# Predictions of a model fitted to DFT for possibly hypothetical materials (not simulated directly)

Task: estimate the ML model of a learned potential result for a-Ge14Sb40Se25S21 (at.%).
Answer: density (d) 4.8 g cm⁻³